Machine-learning estimates, not calculations

We ran ML-estimated r²SCAN on Cd migration by the vacancy mechanism in W (Im-3m) (bcc, on W's site, paired with a vacancy of W) and found that its migration barrier is 2.08 eV.

When Hf migration by the interstitial mechanism in WSe2 (P63/mmc) (bulk 2H, charge +1) is calculated with ML-r²SCAN, the migration barrier is 1.89 eV.

We ran ML-r²SCAN on migration of the N interstitial in silicon dioxide (P3221) (α-quartz, q=+1) and found that its migration barrier is 1.36 eV.

When Al migration by the interstitial mechanism in ZnTe (F-43m) (zinc-blende, charge 0) is calculated with ML-estimated r²SCAN, the migration barrier is 1.02 eV.

When migration of the P interstitial in IGZO (P2/m) (ordered crystalline, q=+3) is calculated with ML-predicted r²SCAN, the migration barrier is 1.74 eV.

We ran ML-predicted r²SCAN on migration of the C_O–V_O pair in stannous oxide (P4/nmm) (tetragonal, q=+2) and found that its migration barrier is 1.85 eV.

We ran estimated HSE06 on migration of the W interstitial in molybdenum disulphide (P63/mmc) (bulk 2H, q=0) and found that its migration barrier is 1.45 eV.

When Al migration by the interstitial mechanism in ZnS (F-43m) (zinc-blende, charge +1) is calculated with ML-predicted r²SCAN, the migration barrier is 1.09 eV.

When migration of the Au interstitial in hafnia (Pca21) (polar orthorhombic, q=+1) is calculated with surrogate HSE06, the migration barrier is 1.23 eV.

When migration of the W interstitial in indium gallium arsenide (InGaAs2) (P-4m2) (ordered zinc-blende, q=0) is calculated with surrogate HSE06, the migration barrier is 0.94 eV.

We ran ML-predicted r²SCAN on migration of the Re interstitial in lanthana (P-3m1) (hexagonal, q=+2) and found that its migration barrier is 1.65 eV.

We ran estimated r²SCAN on migration of the C interstitial in silicon nitride (P63/m) (β-phase, q=-2) and found that its migration barrier is 1.02 eV.

When migration of the O interstitial in aluminum (Fm-3m) (fcc) is calculated with ML-r²SCAN, the migration barrier is 0.88 eV.

We ran ML-estimated r²SCAN on migration of the Ca_B–V_B pair in boron nitride (F-43m) (zinc-blende, q=-4) and found that its migration barrier is 3.39 eV.

When migration of the N interstitial in LAO (R-3c) (rhombohedral, q=+3) is calculated with estimated r²SCAN, the migration barrier is 0.92 eV.

When migration of the W interstitial in scandia (Ia-3) (bixbyite, q=+3) is calculated with ML-estimated r²SCAN, the migration barrier is 2.33 eV.

When migration of the Ga interstitial in germania (P3121) (α-quartz, q=-1) is calculated with ML-HSE06, the migration barrier is 1.14 eV.

When migration of the Zn_Si–V_Si pair in silicon (Fd-3m) (diamond-cubic, q=+2) is calculated with estimated r²SCAN, the migration barrier is 1.34 eV.

We ran estimated r²SCAN on Lu migration by the interstitial mechanism in ZnO (P63mc) (wurtzite, charge +3) and found that its migration barrier is 1.17 eV.

When migration of the Mn interstitial in zinc(II) selenide (F-43m) (zinc-blende, q=0) is calculated with surrogate r²SCAN, the migration barrier is 0.47 eV.

We ran ML-estimated r²SCAN on C migration by the vacancy mechanism in Cu (Fm-3m) (fcc, on Cu's site, paired with a vacancy of Cu) and found that its migration barrier is 0.97 eV.

When migration of the Mn_Ga–V_Ga pair in gallium(III) nitride (P63mc) (wurtzite, q=+1) is calculated with ML-HSE06, the migration barrier is 2.7 eV.

We ran ML-predicted HSE06 on migration of the N interstitial in yttria (Ia-3) (bixbyite, q=+3) and found that its migration barrier is 0.97 eV.

We ran ML-r²SCAN on Nb migration by the vacancy mechanism in Ge (Fd-3m) (diamond-cubic, on Ge's site, paired with a vacancy of Ge, charge +2) and found that its migration barrier is 1.67 eV.